Calculated results with some random noise added

* baddeleyite-type hafnia, Zr substitutional on Hf complexed with a Ti substitutional on Hf: approximate hybrid DFT (HSE06) transition level above valence band (+1/0) 0.6 eV
* 4H-SiC [P63mc], O on C's site next to Si on C's site: approximate hybrid DFT (HSE06) binding energy (positive if they attract) (O_C(0) + Si_C(0) → O_C–Si_C(0)) 1.31 eV